Y (yttrium) (P6<sub>3</sub>/mmc), dilute Mo solute
functional: ML-r2SCAN
enthalpy of solution from the pure element: 1.52 eV

AsMgO<sub>6</sub>Ta (P-31c)
functional: ML-HSE06
estimated bandgap: 4.43 eV

tantalum zirconium titanium calcium oxide glass (Ta<sub>0.41</sub>Zr<sub>0.32</sub>Ti<sub>0.25</sub>Ca<sub>0.02</sub>O<sub>2.185</sub>)
functional: ML-r2SCAN
remark: a learned potential made the glass
low-frequency dielectric constant: 22.2

Ge-As-S glass (26 at.% As and 23 at.% S, balance Ge)
functional: ML-r2SCAN
remark: a learned potential made the glass
low-frequency dielectric constant: 20.6

F-43m GaN(110) on Cc Cu2SiS3(010)
functional: ML-r2SCAN+rVV10 with HSE06 band edges
band offset VBM(GaN) − VBM(Cu<sub>2</sub>SiS<sub>3</sub>): -1.52 eV

Se-P-Ag glass (14 at.% P and 12 at.% Ag, balance Se)
functional: ML-r2SCAN+rVV10
remark: a learned potential made the glass
elastic modulus (E): 19.4 GPa

Cr<sub>2</sub>H<sub>6</sub>In<sub>3</sub>KO<sub>14</sub> (R-3m)
functional: ML-r2SCAN
shear modulus G: 23.5 GPa

Ge<sub>3</sub>Si<sub>13</sub> (P1), substitutional aluminum on the germanium site
functional: ML-r2SCAN with HSE06 band edges
remark: further charges may be stable
transition level ε(0/1-) measured from the VBM: 0.02 eV

monolayer PdS2 on As(01-12)
functional: ML-r2SCAN+rVV10 with HSE06 band edges
remark: this method failed a lab check
barrier height Φ<sub>Bn</sub>: 0.58 eV

Cl<sub>15</sub>FNa<sub>7</sub>Ta<sub>3</sub>Zn (Cm)
functional: ML-r2SCAN
incompressibility: 18.8 GPa

bilayer SrAsSe<sub>3</sub>
functional: ML-r2SCAN+rVV10
remark: this method failed a lab check
separation work: 0.272 J/m2

GaLu<sub>5</sub>S<sub>9</sub> (P2<sub>1</sub>), temperature: 300
functional: ML-r2SCAN
average lattice thermal conductivity κ<sub>L</sub> at 300 K without isotope scattering (Boltzmann transport equation, r2SCAN): 2.59 W m-1 K-1

AlAs<sub>4</sub>Ga<sub>3</sub> (P-43m), substitutional silicon on the gallium site, in the growth limit that most favours this defect
functional: ML-r2SCAN with HSE06 band edges
remark: further charges may be stable
energy of defect formation with the Fermi level at the gap centre: 0.38 eV

tetragonal TaTe<sub>4</sub>(100)/orthorhombic InS(101) stack
functional: ML-r2SCAN+rVV10
remark: this method failed a lab check
interface separation energy: 0.34 J/m2

La0.5Y0.5ScO3/Ba0.5Pb0.5Sn0.25Ti0.75O3 on KTaO3(001)
functional: an ML model of a dielectric-dependent hybrid with spin–orbit coupling
remark: this method failed a lab check
band offset VBM(La<sub>0.5</sub>Y<sub>0.5</sub>ScO<sub>3</sub>) − VBM(Ba<sub>0.5</sub>Pb<sub>0.5</sub>Sn<sub>0.25</sub>Ti<sub>0.75</sub>O<sub>3</sub>): -0.60 eV

Bi<sub>2</sub>S<sub>5</sub>Te(0 0 1) surface (Pmmn)
functional: ML-r2SCAN+rVV10
surface energy per unit area: 0.20 J/m2

Ag<sub>2</sub>BeS<sub>4</sub>Si (Fdd2)
functional: ML-r2SCAN
shear modulus G: 24.1 GPa

Hf<sub>6</sub>SnTa(2 1 1) surface (Pm-3)
functional: ML-r2SCAN
work function: 3.69 eV

Be<sub>8</sub>Se<sub>7</sub>Te (Pm), beryllium diffusing interstitially, ion charge: 2, path: the easiest
functional: ML-HSE06 on a learned potential's paths
diffusion energy barrier: 0.44 eV

hexagonal Pt<sub>2</sub>Ge(11-21)/hexagonal NbN(10-10) stack
functional: ML-r2SCAN+rVV10
remark: this method failed a lab check
interface separation energy: 1.98 J/m2

I4/mmm WSi2(001) on Pnma AlO2H(100)
functional: ML-r2SCAN+rVV10
remark: this method failed a lab check
interface separation energy: 0.54 J/m2

CaGa<sub>2</sub>Pd<sub>5</sub> (I4/mmm)
functional: ML-r2SCAN
formation energy per atom: -0.66 eV atom⁻¹

CoPdAs6 (C2/m)
functional: ML-r2SCAN
plasma frequency ω<sub>p</sub>: 2.40 eV

P63/mmc Zn(0001) on P4132 Mo3Al2C(100)
functional: ML-r2SCAN+rVV10
remark: this method failed a lab check
interface separation energy: 2.67 J/m2

Th<sub>2</sub>Zn<sub>17</sub>(0001) surface (R-3m)
functional: ML-RPBE
ΔE_H (RPBE): -0.16 eV

CaF<sub>2</sub>PSc (P3m1)
functional: ML-HSEsol
optical dielectric constant: 5.34

GaAs<sub>0.4375</sub>Sb<sub>0.5625</sub>/Al<sub>0.875</sub>Ga<sub>0.125</sub>As heterojunction, pseudomorphic on GaAs(001)
functional: ML-HSE06 with spin–orbit coupling
remark: this method failed a lab check
band offset CBM(Al<sub>0.875</sub>Ga<sub>0.125</sub>As) − CBM(GaAs<sub>0.4375</sub>Sb<sub>0.5625</sub>): -0.06 eV

Al<sub>8</sub>Au<sub>2</sub>Zn<sub>3</sub> (Cmmm)
functional: ML-r2SCAN
formation energy per atom: -0.16 eV atom⁻¹

La(111)/Al-terminated Ta<sub>2</sub>AlC(0001) (211 MAX type)
functional: ML-r2SCAN+rVV10
remark: this method failed a lab check
work of interfacial separation per unit area: 2.63 J/m2

F<sub>6</sub>K<sub>4</sub>Mg (R-3c)
functional: ML-r2SCAN+rVV10
formation energy per atom: -3.26 eV atom⁻¹

Cu<sub>2</sub>IrNi<sub>23</sub>Sc<sub>2</sub> (P4/mmm), Ni and Sc on each other's sites, charge: 0
functional: ML-r2SCAN
total energy change on exchanging the positions of two nearby atoms: 0.47 eV

Be4B on Ge(111)
functional: ML-r2SCAN with HSE06 band edges
remark: this method failed a lab check
barrier height Φ<sub>Bn</sub>: 0.54 eV